Approximate values from a learned model for real and hypothetical materials:

With ML-r2SCAN, we obtain for a film of VNi2 on Ge(001) an interface energy of 0.72 J/m^2.
With ML-r²SCAN+rVV10 with HSE06 band edges, we obtain for FeBO3(0001) on top of rhombohedral Al2O3(11-23), lattice match 2 a VBM of the film relative to the substrate of -0.91 eV.
With ML-r²SCAN+rVV10, we obtain for monolayer h-BN on Tl(10-10) an unrelaxed work of separation W_sep of 0.26 J/m^2.
With ML-r2SCAN, we obtain for a film of TiNi2Ga on diamond(110) an interface energy of 3.59 J/m^2.
With ML-r2SCAN, we obtain for Sc2PaIn2Cu2Ir (C2) a G-modulus of 43.9 GPa.
Calculations on a film of WB on AlGaN2(10-10) with ML-r²SCAN with HSE06 band edges (remark: this method failed a lab check) yield a barrier height ΦBn of 1.75 eV.
Calculations on the junction between Ge0.375Si0.625 and Ge0.1875Si0.8125 (substrate: Ge(110)) with ML-HSE06 with spin–orbit coupling (remark: this method failed a lab check) yield a VBM of the first layer relative to the second layer of 0.10 eV.
With ML-r2SCAN, we obtain for Ti12CoZn3(100) surface (P4/mmm) a surface energy of 1.96 J/m^2.
Calculations on LiTl(100) on Pb3O4(100) with ML-r²SCAN+rVV10 (remark: this method failed a lab check) yield an ideal work of separation of 2.19 J/m^2.
With ML-r²SCAN+rVV10, we obtain for Th4ZnP7Au8(10-2) surface (P-1) a surface energy of 1.11 J/m^2.
Calculations on the (101) surface of PdBi4O8 (Cmmm) with ML-r²SCAN+U+rVV10 yield an ionization potential (IP) of 4.94 eV.
With ML-PBEsol, we obtain for Hf6Al2N(331) surface (Fm-3m) a workfunction of 3.86 eV.